These calculated values have been blurred a little, so none is exact

| Crystal | Case | Method | Binding energy (positive if they attract) (Nb_Hf(-1) + v_O(-2) → Nb_Hf–v_O(-3)) [eV] |
|---|---|---|---|
| monoclinic HfO2 | Nb atom occupying a Hf site paired with a vacant O site | approximate HSE06 | 0.35 |